Machine-learning estimates, not calculations

FeSe2(010) covered by trigonal GeO2(10-11)
functional: ML-r2SCAN+rVV10
work of separation per unit area: 0.7 J m⁻²

PbS(110) covered by Al(110)
functional: ML-r2SCAN+rVV10
remark: this method failed a lab check: work of separation
work of separation per unit area: 1 J m⁻²

SrSe(100) covered by Ti3AlC2(0001)
functional: ML-r2SCAN+rVV10
remark: this method failed a lab check: work of separation
work of separation per unit area: 1.3 J m⁻²

Fm-3m Co(110) on I41/a BaWO4(101)
functional: ML-r2SCAN+rVV10
remark: this method failed a lab check: work of separation
work of separation per unit area: 0.7 J m⁻²